# Properties predicted by machine learning (not first-principles results)

* amorphous silica/Ni$_3$Pt interface: ML-r²SCAN (remark: a learned potential made the glass; this method failed a lab check) gate electrode EWF 4.5 eV
* amorphous hafnium oxide/Y$_3$Pt interface: ML-r²SCAN (remark: a learned potential made the glass; this method failed a lab check) gate electrode EWF 3.3 eV
* Fe3Pd on amorphous ZrO2: ML-r²SCAN (remark: a learned potential made the glass; this method failed a lab check) gate electrode EWF 4.4 eV
* amorphous alumina/CaIr interface: ML-r²SCAN (remark: a learned potential made the glass; this method failed a lab check) gate electrode EWF 3.3 eV
* ScZr on amorphous HfSiO4: ML-r²SCAN (remark: a learned potential made the glass; this method failed a lab check) gate electrode EWF 3.8 eV
* amorphous alumina/iron monoantimonide interface: ML-r²SCAN (remark: a learned potential made the glass; this method failed a lab check) gate electrode EWF 4.7 eV
* amorphous silica/Sn$_3$Pt interface: ML-r²SCAN (remark: a learned potential made the glass; this method failed a lab check) gate electrode EWF 4.2 eV
* amorphous zirconia/crystalline Hf$_3$CrC$_4$ interface, interfacial oxygen 2 nm⁻²: ML-r²SCAN (remark: a learned potential made the glass; this method failed a lab check) gate electrode EWF 3.6 eV
* RhSr on amorphous Al2O3 with 2 O/nm² between them: ML-r²SCAN (remark: a learned potential made the glass; this method failed a lab check) gate electrode EWF 3.3 eV
* AuV on amorphous SiO2: ML-r²SCAN (remark: a learned potential made the glass; this method failed a lab check) gate electrode EWF 4.4 eV
* amorphous silica/crystalline zirconium carbide interface: ML-r²SCAN (remark: a learned potential made the glass; this method failed a lab check) gate electrode EWF 4.1 eV
* crystalline Zr3ScN4 on amorphous HfO2 with 2 O/nm² between them: ML-r²SCAN (remark: a learned potential made the glass; this method failed a lab check) gate electrode EWF 3.9 eV
* Ta3Re on amorphous SiO2: ML-r²SCAN (remark: a learned potential made the glass; this method failed a lab check) gate electrode EWF 4.0 eV
* amorphous alumina/manganese antimonide interface: ML-r²SCAN (remark: a learned potential made the glass; this method failed a lab check) gate electrode EWF 4.8 eV
* amorphous hafnium silicate/crystalline titanium nitride interface, interfacial oxygen 7 nm⁻²: ML-r²SCAN (remark: a learned potential made the glass; this method failed a lab check) gate electrode EWF 5.8 eV
* amorphous hafnium oxide/MgV interface: ML-r²SCAN (remark: a learned potential made the glass; this method failed a lab check) gate electrode EWF 3.3 eV
* crystalline OsNb on amorphous Al2O3: ML-r²SCAN (remark: a learned potential made the glass; this method failed a lab check) gate electrode EWF 4.3 eV
* amorphous alumina/largely disordered cadmium interface: ML-r²SCAN (remark: a learned potential made the glass; this method failed a lab check) gate electrode EWF 3.9 eV
* amorphous zirconia/La$_3$Mg interface, interfacial oxygen 4.5 nm⁻²: ML-r²SCAN (remark: a learned potential made the glass; this method failed a lab check) gate electrode EWF 3.5 eV
* Tc3Be on amorphous HfO2: ML-r²SCAN (remark: a learned potential made the glass; this method failed a lab check) gate electrode EWF 4.0 eV
* amorphous zirconia/Bi$_3$Sr interface, interfacial oxygen 7 nm⁻²: ML-r²SCAN (remark: a learned potential made the glass; this method failed a lab check) gate electrode EWF 4.6 eV
* amorphous alumina/Sc$_3$Mo interface, interfacial oxygen 2 nm⁻²: ML-r²SCAN (remark: a learned potential made the glass; this method failed a lab check) gate electrode EWF 3.4 eV
* Al3Ti on amorphous Al2O3: ML-r²SCAN (remark: a learned potential made the glass; this method failed a lab check) gate electrode EWF 3.7 eV
* amorphous alumina/crystalline HfMo interface, interfacial oxygen 7 nm⁻²: ML-r²SCAN (remark: a learned potential made the glass; this method failed a lab check) gate electrode EWF 3.8 eV
* crystalline Ti3ScC4 on amorphous Al2O3: ML-r²SCAN (remark: a learned potential made the glass; this method failed a lab check) gate electrode EWF 3.6 eV
* InCd on amorphous HfO2: ML-r²SCAN (remark: a learned potential made the glass; this method failed a lab check) gate electrode EWF 3.9 eV
* amorphous hafnium oxide/largely disordered AlCu interface: ML-r²SCAN (remark: a learned potential made the glass; this method failed a lab check) gate electrode EWF 3.6 eV
* crystalline Zr3AlN4 on amorphous Al2O3 with 7 O/nm² between them: ML-r²SCAN (remark: a learned potential made the glass; this method failed a lab check) gate electrode EWF 4.7 eV
* amorphous alumina/crystalline Ca$_3$Sc interface, interfacial oxygen 4.5 nm⁻²: ML-r²SCAN (remark: a learned potential made the glass; this method failed a lab check) gate electrode EWF 3.2 eV
* Cd3Pd on amorphous HfO2 with 7 O/nm² between them: ML-r²SCAN (remark: a learned potential made the glass; this method failed a lab check) gate electrode EWF 5.3 eV
* Ti3Mg on amorphous HfO2: ML-r²SCAN (remark: a learned potential made the glass; this method failed a lab check) gate electrode EWF 3.4 eV
* Au3Sr on amorphous HfO2: ML-r²SCAN (remark: a learned potential made the glass; this method failed a lab check) gate electrode EWF 3.6 eV